Estimates for ideal, clean interfaces

hexagonal WB2(0001) on a hexagonal TaB2(10-11) substrate by ML-r2SCAN+rVV10 → work of separation 5.28 J/m^2
cubic LuMg(111) on a rutile IrO2(110) substrate by ML-r2SCAN+rVV10 → work of separation 5.47 J/m^2
cubic LaPb3(100) on an orthorhombic SiS2(110) substrate by ML-r2SCAN+rVV10 (remark: this method failed a lab check: work of separation) → work of separation 0.46 J/m^2
tetragonal K2PtCl4(001) on a tetragonal PbF4(001) substrate by ML-r2SCAN+rVV10 → work of separation 0.45 J/m^2
cubic HoTl(111) on a cubic YMg(110) substrate by ML-r2SCAN+rVV10 → work of separation 1.87 J/m^2
orthorhombic Ni2Ge(100) on a rhombohedral Y2C(10-14) substrate by ML-r2SCAN+rVV10 → work of separation 3.17 J/m^2
cubic RhSi(111) on a cubic TiRu(111) substrate by ML-r2SCAN+rVV10 → work of separation 4.55 J/m^2
fcc Pd(111) on a hexagonal TiB2(0001) substrate by ML-r2SCAN+rVV10 → work of separation 5.95 J/m^2
rhombohedral KPrS2(0001) on a rhombohedral BaTiF6(11-20) substrate by ML-r2SCAN+rVV10 → work of separation 0.39 J/m^2
hexagonal WC(11-20) on a cubic ScN(100) substrate by ML-r2SCAN+rVV10 (remark: this method failed a lab check: work of separation) → work of separation 1.81 J/m^2
Fm-3m YH2(111) on I4/mcm CuAl2(110) by ML-r2SCAN+rVV10 → work of separation 1.64 J/m^2
RuAl(110) on a Si-ended Mo5Si3(110) (W5Si3 structure) substrate by ML-r2SCAN+rVV10 (remark: this method has passed no lab check, and failed one on pairs that react) → work of separation 3.96 J/m^2
P4/mmm CuAu(101) on I4/mcm Hf2Si(001) by ML-r2SCAN+rVV10 → work of separation 3.74 J/m^2
rhombohedral Ni3S2(01-12) on a trigonal Si3N4(10-10) substrate by ML-r2SCAN+rVV10 (remark: this method failed a lab check: work of separation) → work of separation 2.47 J/m^2
tetragonal Ta4N5(100) on a cubic NbO(100) substrate by ML-r2SCAN+rVV10 → work of separation 3.22 J/m^2
hexagonal Tm(10-11) on a rhombohedral MgAl2Se4(0001) substrate by ML-r2SCAN+rVV10 (remark: this method failed a lab check: work of separation) → work of separation 1.27 J/m^2